Task: estimate the ML-r2SCAN+U result for Rh2InTaO6 in R3 (at 300 K).
Answer: lattice heat conductivity 11 W m⁻¹ K⁻¹

Q: What does ML-DFT (r2SCAN) give for Li6LaSc4BiO12 in Pm (T/K = 300)?
A: The lattice heat conductivity is 2.6 W m⁻¹ K⁻¹.

Task: estimate the ML-DFT (r2SCAN) result for Bi2GeS4 in Pnma (T/K = 300).
Answer: lattice heat conductivity 1.2 W m⁻¹ K⁻¹

Q: What does ML-r2SCAN+rVV10 give for Y6Mg6TeSe12S2 in P21212 (at 300 K)?
A: The lattice heat conductivity is 2.0 W m⁻¹ K⁻¹.

Task: estimate the ML-DFT (r2SCAN) result for beryllium carbide (Be2C) in Fm-3m (T/K = 300).
Answer: lattice heat conductivity 95 W m⁻¹ K⁻¹

Task: estimate the ML-DFT (r2SCAN) result for SrMg3O4 in Ama2 (T/K = 300).
Answer: lattice heat conductivity 7 W m⁻¹ K⁻¹

Task: estimate the ML-r2SCAN+rVV10 result for HfAs2S7 in Cmce (T/K = 300).
Answer: lattice heat conductivity 1.7 W m⁻¹ K⁻¹

Task: estimate the ML-DFT (r2SCAN) result for ZnInF5·7H2O in P-1 (T/K = 300).
Answer: lattice heat conductivity 1.8 W m⁻¹ K⁻¹